Estimates, from a fitted model

CaNd3GaH2O8's room-temperature ML-estimated bulk modulus is 114 gigapascals.